ML-r2SCAN+rVV10 with HSE06 band edges predicts that Pb(110)/ML PdSe2 (remark: this method failed a lab check) has an electron barrier of 0.66 eV.
ML-r2SCAN+rVV10 with HSE06 band edges gives Ni(110)/ML ZrSe2 (remark: this method failed a lab check) an electron barrier of 0.35 eV.
ML-r2SCAN+rVV10 with HSE06 band edges gives ZrSiS/ML PtS2 (remark: this method failed a lab check) an electron barrier of 0.72 eV.
ML-r2SCAN+rVV10 with HSE06 band edges predicts that monolayer MoS2 on Zn(0001) (remark: this method failed a lab check) has an electron barrier of 0.37 eV.
ML-r2SCAN+rVV10 with HSE06 band edges predicts that Ir(110)/ML α-In2Se3 (octahedral In down) (remark: this method failed a lab check) has an electron barrier of -0.27 eV.
ML-r2SCAN+rVV10 with HSE06 band edges gives Sc(10-10)/ML PdS2 (remark: this method failed a lab check) an electron barrier of 1.27 eV.
ML-r2SCAN+rVV10 with HSE06 band edges gives graphite/ML WSSe (Se side down) (remark: this method failed a lab check) an electron barrier of 1.21 eV.
ML-r2SCAN+rVV10 with HSE06 band edges gives monolayer SnO on Re(0001) (remark: this method failed a lab check) an electron barrier of 1.59 eV.
ML-r2SCAN+rVV10 with HSE06 band edges gives In(001)/ML PdSe2 (remark: this method failed a lab check) an electron barrier of 0.65 eV.
ML-r2SCAN+rVV10 with HSE06 band edges gives PdBi2/ML PbI2 (remark: this method failed a lab check) an electron barrier of -0.31 eV.
ML-r2SCAN+rVV10 with HSE06 band edges gives NiAl(110)/ML α-In2Se3 (octahedral In down) (remark: this method failed a lab check) an electron barrier of -0.15 eV.
ML-r2SCAN+rVV10 with HSE06 band edges gives ZrN(100)/ML MoSi2N4 (remark: this method failed a lab check) an electron barrier of -0.14 eV.
ML-r2SCAN+rVV10 with HSE06 band edges gives Nb2CS2/ML BiOI (remark: this method failed a lab check) an electron barrier of 0.89 eV.
ML-r2SCAN+rVV10 with HSE06 band edges gives monolayer SnSe on Sn(101) (remark: this method failed a lab check) an electron barrier of 0.74 eV.
ML-r2SCAN+rVV10 with HSE06 band edges gives 1T-TaSe2/ML Sb2Te3 (remark: this method failed a lab check) an electron barrier of 0.39 eV.
ML-r2SCAN+rVV10 with HSE06 band edges predicts that Mo(110)/ML InSe (remark: this method failed a lab check) has an electron barrier of 1.00 eV.